Neither calculated nor measured, every value below is a machine-learned model's estimate of what the named method would find. Some random noise has been added.

For the Eb (positive means attraction) for neutral defects for Mn on Si's site next to interstitial Cr in diamond cubic Si (Fd-3m), the estimated hybrid DFT (HSE06) value is about 2.6 eV.
For a Sc–Fe defect pair (Sc_i–Fe_Zn) in IGZO (P2/m, no. 10, an ordered alloy), the estimated hybrid DFT (HSE06) binding energy of the complex (neutral pair from neutral constituents, positive means attraction) is about 0.64 eV.
With estimated hybrid DFT (HSE06), the Eb for neutral defects (positive means attraction) for Au_Si-Nb_Si in zinc-blende SiGe (an ordered alloy) is about 1.14 eV.
Within estimated hybrid DFT (HSE06), the capture energy (drop in energy on adding one neutral interstitial to the neutral cluster) for diamond-cubic Ge containing fluorine at an interstitial site attached to a single SnV defect comes to about 1.50 eV.
For indium at a site normally held by Si at the SiGe(001) face beneath a layer of V$_5$Si$_3$ (remark: an idealized interface), the estimated DFT (r2SCAN) bulk-to-interface transfer energy (dopant energy at the best interface site minus that in the semiconductor) is -0.54 eV.
Based on estimated hybrid DFT (HSE06), the pairing energy (neutral pair from neutral constituents, positive means attraction) for the Fe-Mn pair (Fe_{i}–Mn_{i}) in o-HfO2 (Pca2_1, orthorhombic) is estimated at about 0.7 eV.
This section concerns the dopant-decorated vacancy In3BiV in germanium (Ge), whose total binding energy (neutral cluster relative to all its separate neutral parts, positive if bound) in estimated hybrid DFT (HSE06) is 4.2 eV.
